Surrogate-model predictions for known or invented materials

According to ML-r2SCAN meta-GGA, Al2Pd3FeHf2 (No. 156) has a bandwidth of hyperbolic dispersion of 0.000 eV.
According to ML-r2SCAN meta-GGA, PdFe4 (No. 71) has a bandwidth of hyperbolic dispersion of 0.000 eV.
According to ML-r2SCAN meta-GGA, SnNiSrSi2 (No. 119) has a bandwidth of hyperbolic dispersion of 0.000 eV.
At the ML-r2SCAN meta-GGA level, Ga2IrSc3 (No. 123) shows a bandwidth of hyperbolic dispersion of 0.000 eV.
According to ML-r2SCAN meta-GGA, Ga4Mg8La (No. 139) has a bandwidth of hyperbolic dispersion of 0.000 eV.
At the ML-r2SCAN meta-GGA level, Pd4Ta3P3 (No. 62) shows a bandwidth of hyperbolic dispersion of 0.000 eV.
At the ML-r2SCAN meta-GGA level, Pt3Na2Sb (No. 166) shows a bandwidth of hyperbolic dispersion of 0.000 eV.
According to ML-r2SCAN meta-GGA, Ta5SnC6 (No. 12) has a bandwidth of hyperbolic dispersion of 0.000 eV.
At the ML-r2SCAN+rVV10 level, BiSc2Sb (No. 194) shows a bandwidth of hyperbolic dispersion of 0.000 eV.
At the ML-r2SCAN meta-GGA level, SrSe4Al8 (No. 139) shows a bandwidth of hyperbolic dispersion of 0.000 eV.
At the ML-r2SCAN meta-GGA level, Sn3Pt2Sr2 (No. 12) shows a bandwidth of hyperbolic dispersion of 0.000 eV.
According to ML-r2SCAN meta-GGA, AlAg3La3 (No. 12) has a bandwidth of hyperbolic dispersion of 0.000 eV.